compound, symmetry, system, method, remark, result
DyBi2O4I, P4/mmm, "Mg on Dy's site, in the growth that favours it most", ML-r2SCAN with HSE06 band edges, further charges may be stable, formation energy for EF in the middle of the band gap 1.41 eV
"PbSn/a-ZrO₂ interface, with 7 O/nm² at the interface", -, -, ML-r2SCAN, a learned potential made the glass; this method failed a lab check, effective work function of the metal on the dielectric 4.72 eV
(010)-oriented orthorhombic BaSrAuN surface, Cmcm, -, ML-r2SCAN, -, valence band maximum below the vacuum level 3.54 eV
NiSi₂(110)–single-layer WS₂ interface, -, -, ML-r2SCAN+rVV10, -, Wad (unrelaxed) 0.36 J/m2